Machine-learning estimates, not calculations

4H-SiC (P63mc), Sc on C's site next to interstitial Li by ML-predicted HSE06 (remark: shallow levels aren't counted) => transition level above valence band (+2/+1) 0.73 eV
CuAu-I ordered InGaAs2, S on As's site next to W on In's site, an ordered alloy by ML-predicted HSE06 => charge-neutral pair binding energy 0.09 eV
diamond cubic Si (Fd-3m), Ag at a Si site paired with an extra, interstitial N atom by surrogate HSE06 (remark: shallow levels aren't counted) => +1/0 thermodynamic level below the CBM 0.93 eV
β-Ga2O3, one Mo atom in place of a host Ga atom paired with substitutional Re on the Ga site at nearest-neighbour distance by ML-predicted HSE06 (remark: shallow levels aren't counted) => +1/0 level relative to the VBM 3.57 eV